Machine-learning estimates, not calculations

Within estimated r2SCAN+rVV10, Rh(110) [Fm-3m] grown on La2O3(0001) [P-3m1] (remark: this method failed a lab check: work of separation) is found to have a separation work of 1.5 J/m2.

Within estimated r2SCAN+rVV10, Co2FeAl(111) [Fm-3m] grown on Hf5Al3N(0001) [P6_3/mcm] is found to have a separation work of 4.6 J/m2.

Within estimated r2SCAN+rVV10, Cu3Al(100) [Pmmn] grown on CoPt(001) [P4/mmm] is found to have a separation work of 3.8 J/m2.

Within estimated r2SCAN+rVV10, P4/mmm CoPt(100) on Pnma PtSi(100) is found to have a separation work of 3.9 J/m2.

VIr3(100) [Pm-3m] grown on ThRh3(100) [Pm-3m] was studied in estimated r2SCAN+rVV10, where its separation work equals 6.1 J/m2.

Ta(110) on Si2N2O(010) was studied in estimated r2SCAN+rVV10 (remark: this method failed its lab check), where its ideal work of separation (W_sep) equals 2.9 J/m2.

Fm-3m Pt(111) on Fm-3m RaF2(111) was studied in estimated r2SCAN+rVV10 (remark: this method failed a lab check: work of separation), where its separation work equals 1.8 J/m2.

Within estimated r2SCAN+rVV10, GaF3(01-12) [R-3c] grown on SmSF(001) [P4/nmm] is found to have a separation work of 0.6 J/m2.

Al(111) on CaTiO3(001) was studied in estimated r2SCAN+rVV10 (remark: this method failed a lab check: a work of adhesion's change between two substrates), where its ideal work of separation (W_sep) equals 1.1 J/m2.

Within estimated r2SCAN+rVV10, I4/mmm Ba2ZrS4(001) on Pm-3m Na3OCl(100) is found to have a separation work of 0.7 J/m2.

Within estimated r2SCAN+rVV10, Rh(111) on V2O5(001) (remark: this method failed a lab check: a work of adhesion's change between two substrates) is found to have an ideal work of separation (W_sep) of 1 J/m2.

V3Si(110) [Pm-3n] grown on Cr3C(010) [Pnma] was studied in estimated r2SCAN+rVV10, where its separation work equals 5.9 J/m2.

Rh(001) on KCl(110) was studied in estimated r2SCAN+rVV10 (remark: this method failed a lab check: a work of adhesion's change between two substrates), where its ideal work of separation (W_sep) equals 0.7 J/m2.

Pmmn Ag3Sn(100) on Pnma CoB(110) was studied in estimated r2SCAN+rVV10, where its separation work equals 2.6 J/m2.

Within estimated r2SCAN+rVV10, Ru(0001) [P6_3/mmc] grown on KSnAs(10-10) [P6_3mc] (remark: this method failed a lab check: work of separation) is found to have a separation work of 2 J/m2.

Within estimated r2SCAN+rVV10, Si3Ge(110) [P-4m2] [diamond structure (100)] grown on ZnO(11-20) [P6_3mc] is found to have a separation work of 1.9 J/m2.